Estimated by a model fitted to DFT

| Compound | Functional | Remark | Interface separation energy [J m-2] |
|---|---|---|---|
| tetragonal FeNi(101)/rhombohedral RbLaS2(10-14) interface | estimated r²SCAN+rVV10 | this method failed a lab check: work of separation | 1.17 |
| α-V<sub>3</sub>S(110) with a hexagonal close-packed Os(10-10) overlayer | estimated r²SCAN+rVV10 | - | 5.15 |